Pb (111)/tugarinovite-type MoO$_{2}$ (100) interface
functional: ML-r2SCAN+rVV10
remark: this method failed a lab check
work of separation (WoS): 0.7 J/m^2

P6222 NbSi2(10-10) on Amm2 BaTiO3(100)
functional: ML-r2SCAN+rVV10
remark: this method failed a lab check
work of interfacial separation: 2.1 J/m^2